At the ML-DFT-r2SCAN level, C9H8MgN2O6 [#9] shows a r2SCAN-BTE orientationally averaged lattice thermal conductivity at 300 K in the isotopically pure limit of 1.80 W/(m·K). At the ML-r²SCAN+rVV10 with HSE06 band edges level, Fe(110) on CaF2(111) (fluorite structure) shows an Ec − EF at the interface of 3.43 eV. According to ML-r²SCAN+rVV10, glassy Al25.6Zr8.4Si4.2O58.1N3.7 (remark: a learned potential made the glass) has a modulus of elasticity of 144 GPa. At the ML-r²SCAN with HSE06 band edges level, an O vacancy defect in CaY2BeO5 [#33] (optimal growth conditions for forming the defect) (remark: further charges may be stable) shows a ΔHf (EF = E_VBM + Eg/2) of -0.68 eV. At the ML-r²SCAN with HSE06 band edges level, AlGaN2(0001) with a CoSi2 overlayer (remark: this method failed a lab check) shows an Ec − EF at the interface of 1.44 eV. At the ML-r²SCAN+rVV10 level, Rb3HBrCl [#13] shows a formation energy of -1.50 eV atom⁻¹. According to ML-r²SCAN+rVV10, KCl5(1 0 0) surface [#2] has a γ_surf of 0.16 J m-2. At the ML model of a dielectric-dependent hybrid with spin–orbit coupling level, the AgTaO3/SrSnO3 heterojunction on a (001) BaSnO3 substrate (remark: this method failed a lab check) shows a valence band step from SrSnO3 to AgTaO3 of 1.01 eV.